{"formula": "LuPd(110)/CdTe(100)", "xc": "ML-r²SCAN+rVV10 with HSE06 band edges", "remark": "this method failed a lab check", "barrier height ΦBn [eV]": 0.27}